Rough figures, taken from calculations and perturbed at random

Formula  Space group  Case  Method  Remark  Result
corundum (aluminum oxide)  -  nearest-neighbor Hf(Al)–Mg(Al) pair  approximate hybrid DFT (HSE06)  -  binding energy (positive if they attract) (Hf_Al(0) + Mg_Al(-1) → Hf_Al–Mg_Al(-1)) 0.18 eV
gallium(III) nitride  -  nearest-neighbor As(N)–V(N) pair  approximate hybrid DFT (HSE06)  -  binding energy (positive if they attract) (As_N(0) + v_N(+1) → As_N–v_N(+1)) 0.33 eV
rutile stannic oxide  -  nearest-neighbor Al(Sn)–N(O) pair  approximate hybrid DFT (HSE06)  -  binding energy (positive if they attract) (Al_Sn(-1) + N_O(0) → Al_Sn–N_O(-1)) -0.14 eV
bromellite (beryllia)  -  nearest-neighbor V(Be)–V(Be) pair  approximate hybrid DFT (HSE06)  v_Be–v_Be(-4) may not be converged; v_Be–v_Be can rearrange into a lower defect  binding energy (positive if they attract) (v_Be(-2) + v_Be(-2) → v_Be–v_Be(-4)) -2.28 eV
c-boron nitride  -  nearest-neighbor C(B)–Mg(B) pair  approximate hybrid DFT (HSE06)  -  binding energy (positive if they attract) (Fermi level at the conduction band's bottom) 0.38 eV
indium(III) phosphide  -  nearest-neighbor Cd(In)–Mg(In) pair  approximate hybrid DFT (HSE06)  -  binding energy (positive if they attract) (Fermi level at mid-gap) -0.25 eV
MgO  Fm-3m  Ti on Mg's site next to a vacancy of O  approximate hybrid DFT (HSE06)  -  binding energy (positive if they attract) (Ti_Mg(+1) + v_O(0) → Ti_Mg–v_O(+1)) 0.37 eV
anatase (titania)  -  nearest-neighbor F(O)–V(O) pair  approximate hybrid DFT (HSE06)  -  binding energy (positive if they attract) (Fermi level at the conduction band's bottom) -0.06 eV
monoclinic hafnia  P2_1/c, no. 14  nearest-neighbor Lu(Hf)–Li(i) pair  approximate hybrid DFT (HSE06)  some electrons of Lu_Hf–Li_i(-1) may be the host's own  transition level below conduction band (0/-1) -0.05 eV
ZrO2  P21/c  F migration by the interstitial mechanism, monoclinic, charge -1  approximate DFT (r2SCAN)  The lowest form's or the saddle's largest moves, in the smaller cell and then in HSE06, add up to over 0.8 Å, so HSE06's value is less sure  migration barrier (within the (1 0 0) plane) 0.79 eV
α-quartz silicon dioxide  -  Zn(i) diffusion, neutral charge state  approximate DFT (r2SCAN)  -  migration barrier (along [0 0 1]) 0.5 eV
tetragonal SrTiO3  I4/mcm  La on Sr's site next to Sc on Ti's site  approximate hybrid DFT (HSE06)  sensitive to the host's soft mode; the perfect host can distort, which the reference lacks  binding energy (positive if they attract) (La_Sr(+1) + Sc_Ti(-1) → La_Sr–Sc_Ti(0)) -0.33 eV
fluorite-type calcium fluoride  -  vacancy-mediated Sn diffusion on the Ca sublattice, neutral charge state  approximate hybrid DFT (HSE06)  -  migration barrier (in all three dimensions) 2.04 eV
4H-silicon carbide  P6_3mc, no. 186  nearest-neighbor Mg(Si)–V(Si) pair  approximate hybrid DFT (HSE06)  Mg_Si–v_Si(-2) can rearrange into a lower defect; Mg_Si–v_Si(-3) can rearrange into a lower defect; Mg_Si–v_Si can rearrange into a lower defect  transition level above valence band (-2/-3) 2.58 eV
molybdenite (molybdenum disulphide)  P6_3/mmc, no. 194  nearest-neighbor C(S)–Re(Mo) pair  approximate hybrid DFT (HSE06)  the donor level of Re_Mo is probably too deep  binding energy (positive if they attract) (C_S(0) + Re_Mo(+1) → C_S–Re_Mo(+1)) 0.25 eV
cadmium telluride  -  vacancy-mediated Li diffusion on the Cd sublattice, 3- charge state  approximate DFT (r2SCAN)  The guest and the vacancy have formal charges of one sign, so they may repel, and be kept together only by the definition  migration barrier (in all three dimensions) 0.91 eV